Surrogate-model predictions for known or invented materials.

We ran ML-PBEsol+U on gadolinium cobalt oxide (GdCoO₃) [R3c] and found that its largest clamped film e31f is 1.27 C/m².
When CsSn₂(TaO₄)₃ [R3̄c] is calculated with ML-r2SCAN shifted to the HSE06 gap, the refractive index at 589 nm (across c) is 1.99.